AlTiVO₆ (P4₂nm, tetragonal) by ML-r²SCAN => mean electron effective mass 2.52 electron masses